Rough figures, taken from calculations and perturbed at random

[approximate HSE06] rhombohedral LaAlO3, Hf-on-Al substitution in the first coordination shell of Hf on the Al sublattice (remark: the host may rearrange around Hf_Al–Hf_Al(0)): complex binding energy for total charge 0 = 0.31 eV
[approximate HSE06] wurtzite GaN (P63mc), Al at a site normally held by Ga adjacent to a single N vacancy: binding energy in the neutral charge state = -0.57 eV
[approximate r2SCAN] zinc-blende ZnS, Br interstitial [+1]: kinetic barrier to long-range diffusion (in all three dimensions) = 0.34 eV
[approximate HSE06] diamond cubic Si (Fd-3m), Ge on Si's site next to In on Si's site (remark: Ge_Si–In_Si(0) may not be converged): complex binding energy, Ge_Si(0) + In_Si(0) → Ge_Si–In_Si(0) = 0.05 eV
[approximate HSE06] h-BN (P63/mmc), B_N-H_i pair: location of ε(0/-1) above the valence band edge = 2.09 eV
[approximate r2SCAN] ZrSiO4, S_O with a neighbouring V_O in charge state +2, zircon-type: migration barrier (in all three dimensions) = 2.52 eV
[approximate HSE06] ZB GaAs, complex of magnesium on the gallium site and an extra, interstitial lithium atom: pair binding energy at total charge 0 = -0.02 eV
[approximate r2SCAN] WS2 (P63/mmc), Sb in interstitial configuration, q = 0, bulk 2H, unpaired electrons: 1 (remark: r2SCAN's barrier changed by -0.34 eV from the smaller supercell to the larger, so it may not be converged in the cell's size): migration energy (within the (0 0 1) plane) = 0.96 eV
[approximate HSE06] crystalline InGaZnO4, with Ga and Zn ordered in rows, zinc in place of one gallium atom next to a V_In vacancy (remark: the host may rearrange around Zn_Ga–v_In(-1); Zn_Ga–v_In can rearrange into a lower defect): transition level above valence band (-1/-3) = 1.58 eV
[approximate HSE06] HfZrO4 (Pc), nearest-neighbour configuration of Sr substituting for Hf and one C atom in place of a host O atom, an ordered alloy: thermodynamic -1/-2 level above the valence band = 3.09 eV
[approximate HSE06] m-ZrO2, V_Zr defect as a nearest neighbour of Ge on the Zr sublattice (remark: the host may rearrange around Ge_Zr–v_Zr(-2); the host may rearrange around v_Zr(-2); v_Zr can rearrange into a lower defect): binding energy (positive if they attract) (Ge_Zr(0) + v_Zr(-2) → Ge_Zr–v_Zr(-2)) = 0.92 eV
[approximate HSE06] 3C-SiC, complex of substitutional Al on the Si site and O on the C sublattice at nearest-neighbour separation: binding energy at E_F = the conduction band's bottom = 1.6 eV
[approximate HSE06] tetragonal SrTiO3 (I4/mcm), La_Sr-La_Sr pair (remark: sensitive to the host's soft mode; the perfect host can distort, which the reference lacks): binding energy when E_F lies at the host's own trapped hole's level = -0.51 eV
[approximate HSE06] monoclinic HfO2, O monovacancy with a single O vacancy as its nearest neighbour: energy lowering upon pairing, v_O(0) + v_O(+1) → v_O–v_O(+1) = -0.04 eV
[approximate HSE06] α-Al2O3, C_O-H_i pair (remark: the host may rearrange around C_O–H_i(-3)): -1/-3 charge-state transition energy above the VBM = 7.91 eV
[approximate r2SCAN] β-Ga2O3, Au on interstitial sites with charge +1: energy barrier for diffusion (excluding formation) (along [0 1 0]) = 0.88 eV
[approximate HSE06] zinc-blende SiGe (F-43m), complex of a V_Si vacancy and a vacant Si site, an ordered alloy (remark: v_Si–v_Si(0) can rearrange into a lower defect; v_Si–v_Si can rearrange into a lower defect): neutral complex dissociation energy = 1.08 eV
[approximate HSE06] bixbyite In2O3 (Ia-3), F replacing an O atom next to Sn on the In site: binding energy with pair and constituents neutral = -0.7 eV
[approximate r2SCAN] Si3N4, interstitial P atoms in the -1 charge state, β-phase: hopping barrier for long-range diffusion (along [0 0 1]) = 0.33 eV
[approximate r2SCAN] zinc-blende CdTe, interstitial La atom, q = +3 (remark: The lowest form's or the saddle's largest moves, in the smaller cell and then in HSE06, add up to over 0.8 Å, so HSE06's value is less sure): migration enthalpy (in all three dimensions) = 0.85 eV
[approximate HSE06] quartz-type GeO2, nearest-neighbor pair of a missing O atom and substitutional Si on the Ge sublattice (remark: Si_Ge–v_O(+2) may not be converged): energy of the +2/0 transition above the valence band top = 2.96 eV
[approximate HSE06] alpha-SnO, complex of substitutional Ga on the Sn sublattice and K on the Sn site: binding energy with pair and constituents neutral = 0.89 eV
[approximate HSE06] α-quartz SiO2, F_i interstitial beside Hf at a Si site (remark: Hf_Si–F_i(+1) can rearrange into a lower defect; Hf_Si–F_i can rearrange into a lower defect; the host may rearrange around Hf_Si–F_i(+1); F_i(+1) can rearrange into a lower defect; F_i can rearrange into a lower defect): pair binding energy (Hf_Si(0) + F_i(+1) → Hf_Si–F_i(+1)) = 1.01 eV
[approximate HSE06] 2H-WSe2 (P63/mmc), nearest-neighbour pair of one H atom in an interstitial position and P occupying one Se site: binding energy (positive if they attract) (Fermi level at the valence band's top) = 1.22 eV
[approximate HSE06] YF3 (Pnma), migration of interstitial sodium, orthorhombic, charge +1: diffusion barrier (along [0 1 0]) = 1.2 eV
[approximate HSE06] 2H-AlN, complex of Be substituting for Al and substitutional Si on the Al sublattice: binding energy for E_F pinned at the valence band's top = -0.18 eV
[approximate HSE06] hexagonal La2O3, H_i defect immediately neighbouring H at an interstitial site: binding energy (positive if they attract) (Fermi level at mid-gap) = -0.19 eV